Output of a DFT surrogate (not first-principles results)

formula, space group, functional, static k value
Mg3Y2Ca8Te2P8, "Cmc2_1, orthorhombic", ML-r2SCAN and r2SCAN+rVV10, 16
BeAl4P4Se, Cm, ML-r2SCANh, 9
Rb3SbO4(OH)2·3H2O, C2/c, ML-r²SCAN, 7
SnHgCu2S4, "Cmm2, orthorhombic", ML-r2SCANh, 15